Estimates, from a fitted model

For each compound: ML-estimated fundamental gap [eV]; ML-estimated energy of formation [eV per atom]; ML-estimated isotropic shear modulus [GPa]; ML-estimated melting temperature T_m [K]
C7H6CaN5: 4.28 -0.07 9 579
Cu2 Fe1 O4 Sn1 (I-42m, #121): 1.39 -1.3 34 1280
Cl6 Cs2 K1 Y1: 6.84 -2.5 9 1131
Eu0.85Sr0.15ErCuS3: 1.95 -1.9 35 1542
Si0.94Ge0.06O2: 8.08 -3.1 43 1415
In1.84Bi0.16HgSe4: 1.33 -0.51 15 1089
Cr1 O6 Sc2: 2.38 -2.9 48 1660
B0.95In0.05As: 1.76 -0.10 110 1826
Er5 O12 S1 Si3: 4.55 -3.6 68 1979
Rh0.75Al0.25I3: 1.25 -0.45 8 660
Ge3N0.48O7.52Zn2: 4.26 -1.8 55 1460
Bi2 Ca1 Nb2 O9: 3.64 -2.5 52 1540
In0.56Ga0.44As: 0.73 -0.33 34 1203
InCuSe0.75S1.25: 1.23 -0.57 24 1256
Ni1 O6 Sr4: 1.47 -2.5 58 1894
CoAl0.7Ir0.3O2: 2.45 -2.1 90 1894
Ag1.3Li0.7MgSi3Se8: 2.56 -0.71 16 996
S7 Sn2 Sr2 Zn1: 2.72 -1.3 20 1275
Li0.92Ba0.08F: 11.26 -3.3 39 1035
Ag1 As2 Cl3 Sn3: 1.52 -0.58 15 649
Zn0.7Ga0.3P0.1S0.9: 2.80 -1.0 33 1521
TlGa2AgGeS6: 2.63 -0.64 19 1029
Ba2 Fe1 In1 Se5: 1.13 -1.4 19 1324
Cu2TeBr6: 2.04 -0.51 8 585
La2Tc2O7: 1.22 -2.8 72 2053
Na2MgGe2S5.94Se0.06: 2.94 -1.0 14 936
Ca2.1OSiSr0.9: 0.92 -1.6 42 1792
Rb6Mn0.2Co0.8Se4: 1.83 -1.2 7.8 1017
Sb2 Se4 Yb1: 0.63 -0.78 19 1122
Ca4S0.04O0.96Br6: 5.98 -2.5 14 1037
Bi1 Cl6 Cs1 Rb2: 3.30 -1.8 7.3 871
H1 Hg1 I1: 3.21 -0.12 5.2 348